Estimates, from a fitted model

What's the ML-estimated volume per atom of Ba4Rb2Pd? It's 58.7 Å³ per atom.